Machine-learning estimates, not calculations

| formula | theory | remark | result |
|---|---|---|---|
| cubic LaSn3(111)/tetragonal Sn(110) junction | ML-estimated r2SCAN+rVV10 | - | work of interfacial separation 1.2 J m-2 |
| cubic PbSe(100)/cubic LaP(100) junction | ML-estimated r2SCAN+rVV10 | - | work of interfacial separation 1.3 J m-2 |
| cubic CdTe(110)/rhombohedral Ga3PO7(11-20) junction | ML-estimated r2SCAN+rVV10 | - | work of interfacial separation 1.1 J m-2 |
| monoclinic ZrTe3(001)/cubic Fe(110) junction | ML-estimated r2SCAN+rVV10 | - | work of interfacial separation 1.5 J m-2 |
| I4/mcm TiSb2(112) on Fm-3m PrH2(110) | ML-estimated r2SCAN+rVV10 | - | work of interfacial separation 1.7 J m-2 |
| rhombohedral NiS(10-11)/rhombohedral CaPdF6(11-20) junction | ML-estimated r2SCAN+rVV10 | this method failed a lab check: work of separation | work of interfacial separation 0.9 J m-2 |
| rhombohedral RbTmO2(0001)/cubic ZnAl2O4(111) junction | ML-estimated r2SCAN+rVV10 | - | work of interfacial separation 1.5 J m-2 |
| Sr(001) on Ga2O3(100) (β-gallia structure) | ML-estimated r2SCAN+rVV10 | this method failed a lab check: a work of adhesion's change between two substrates | work of separation (WoS) 1.1 J m-2 |
| rhombohedral Ge4As2Te7(0001)/hexagonal GaS(0001) junction | ML-estimated r2SCAN+rVV10 | - | work of interfacial separation 0.2 J m-2 |
| Fddd TiGe2(010) on I4/mmm Ca2ZnN2(001) | ML-estimated r2SCAN+rVV10 | this method failed a lab check: work of separation | work of interfacial separation 0.9 J m-2 |
| Pd(001) bonded to Fe2P-type Pd2Si(11−21) | ML-estimated r2SCAN+rVV10 | this method has passed no lab check, and failed one on pairs that react | work of separation (WoS) 3.6 J m-2 |
| rhombohedral ZnSnF6(01-12)/hexagonal Al5C3N(0001) junction | ML-estimated r2SCAN+rVV10 | - | work of interfacial separation 0.6 J m-2 |
| rhombohedral IrF3(01-12)/cubic antiperovskite K3AuO(110) junction | ML-estimated r2SCAN+rVV10 | - | work of interfacial separation 1.2 J m-2 |
| cubic Fe(100)/orthorhombic FeAl6(001) junction | ML-estimated r2SCAN+rVV10 | - | work of interfacial separation 4.1 J m-2 |
| AgMg(110) bonded to β-YF3-type YF3(001) | ML-estimated r2SCAN+rVV10 | this method failed a lab check: a work of adhesion's change between two substrates | work of separation (WoS) 0.7 J m-2 |
| hexagonal Tm(0001)/cubic SnF3(110) junction | ML-estimated r2SCAN+rVV10 | this method failed a lab check: work of separation | work of interfacial separation 4.2 J m-2 |
| hexagonal Nd2O3(0001)/rhombohedral RbHoO2(0001) junction | ML-estimated r2SCAN+rVV10 | - | work of interfacial separation 0.2 J m-2 |
| hexagonal Ti(0001)/trigonal Sb2Te(0001) junction | ML-estimated r2SCAN+rVV10 | - | work of interfacial separation 2.3 J m-2 |
| cubic Lu2Ti2O7(100)/ferroelectric orthorhombic HfO2(100) junction | ML-estimated r2SCAN+rVV10 | - | work of interfacial separation 2.4 J m-2 |
| hexagonal PtSb(10-10)/cubic TlBr(110) junction | ML-estimated r2SCAN+rVV10 | this method failed a lab check: work of separation | work of interfacial separation 0.4 J m-2 |
| β-Mo2N(001)/cubic LaPd3(100) junction | ML-estimated r2SCAN+rVV10 | - | work of interfacial separation 3.5 J m-2 |
| Fm-3m CoSi2(110) on Pm-3m RuAl(100) | ML-estimated r2SCAN+rVV10 | - | work of interfacial separation 5.4 J m-2 |
| orthorhombic Ag3Sn(100)/α-W(100) junction | ML-estimated r2SCAN+rVV10 | - | work of interfacial separation 3.3 J m-2 |
| cubic Mo3Ge(100)/orthorhombic IrGe(001) junction | ML-estimated r2SCAN+rVV10 | - | work of interfacial separation 3.7 J m-2 |